Estimates for ideal, clean interfaces

## α-Al(110)/orthorhombic Ru5Si3(110) stack
ML-predicted r2SCAN+rVV10 results
work of separation: 4.3 J/m2

## hexagonal Hf3Al3C5(0001)/tetragonal TiAl(001) stack
ML-predicted r2SCAN+rVV10 results
work of separation: 3.8 J/m2

## perovskite SrBiO3(011)/1:2 ordered perovskite Ba3MgNb2O9(0001) stack
ML-predicted r2SCAN+rVV10 results
work of separation: 2 J/m2

## CrB-type TaB(010)/tetragonal TaP(101) stack
ML-predicted r2SCAN+rVV10 results
work of separation: 4.5 J/m2

## fcc Pt(100)/L21 Co2MnSn(110) stack
ML-predicted r2SCAN+rVV10 results
work of separation: 4.5 J/m2

## Ta-terminated tungsten carbide-structured TaN(0001) covered by Al3Sc(111)
ML-predicted r2SCAN+rVV10 results
remark: this method has passed no lab check, and failed one on pairs that react
work of separation: 4.3 J/m2

## rhombohedral As(0001)/orthorhombic AlInN2(010) [wurtzite (10-10)] stack
ML-predicted r2SCAN+rVV10 results
remark: this method failed a lab check: work of separation
work of separation: 1 J/m2

## HfC(001) covered by Cr(110)
ML-predicted r2SCAN+rVV10 results
remark: this method has passed no lab check, and failed one on pairs that react
work of separation: 3.2 J/m2

## tetragonal FePt(100)/orthorhombic YCuS2(100) stack
ML-predicted r2SCAN+rVV10 results
remark: this method failed a lab check: work of separation
work of separation: 1.4 J/m2

## NaCl-type HoS(100)/orthorhombic ZrTe5(010) stack
ML-predicted r2SCAN+rVV10 results
work of separation: 0.7 J/m2

## R3m InSe(0001) on Fm-3m HfO2(111)
ML-predicted r2SCAN+rVV10 results
work of separation: 0.3 J/m2

## hcp Os(0001)/cubic Nb3Pt(100) stack
ML-predicted r2SCAN+rVV10 results
work of separation: 5.5 J/m2

## cubic ZrRh3(110)/monoclinic Y2Si2O7(110) stack
ML-predicted r2SCAN+rVV10 results
remark: this method failed a lab check: work of separation
work of separation: 1.4 J/m2

## orthorhombic Nb2B3(010)/monoclinic Ta2O5(111) stack
ML-predicted r2SCAN+rVV10 results
remark: this method failed a lab check: work of separation
work of separation: 2.8 J/m2

## tetragonal Sr2Nb5O9(001)/C49 ZrSi2(010) stack
ML-predicted r2SCAN+rVV10 results
work of separation: 2 J/m2

## hexagonal Re(0001)/monoclinic MoO2(10-1) stack
ML-predicted r2SCAN+rVV10 results
work of separation: 3.3 J/m2

## NbB(111) covered by Pd(111)
ML-predicted r2SCAN+rVV10 results
remark: this method has passed no lab check, and failed one on pairs that react
work of separation: 4.5 J/m2

## Al(111) on Ta-ended TaN(0001) (ε-TaN structure)
ML-predicted r2SCAN+rVV10 results
remark: this method has passed no lab check, and failed one on pairs that react
work of separation: 4.5 J/m2

## tetragonal FePt(001)/AlB2-type YbSi2(11-20) stack
ML-predicted r2SCAN+rVV10 results
work of separation: 3.5 J/m2

## cubic V3Ge(110)/orthorhombic AlTaO4(010) stack
ML-predicted r2SCAN+rVV10 results
remark: this method failed a lab check: work of separation
work of separation: 2.4 J/m2

## rutile IrO2(110)/hexagonal Li3P(10-10) stack
ML-predicted r2SCAN+rVV10 results
remark: this method failed a lab check: work of separation
work of separation: 2 J/m2

## β-YSF(10-10)/tetragonal ZnGeAs2(110) stack
ML-predicted r2SCAN+rVV10 results
work of separation: 0.7 J/m2

## hexagonal Sm(0001)/orthorhombic Nb2C(100) stack
ML-predicted r2SCAN+rVV10 results
work of separation: 3.3 J/m2

## F-43m ScPdSb(100) on Pm-3m SrTiO3(100)
ML-predicted r2SCAN+rVV10 results
work of separation: 1.2 J/m2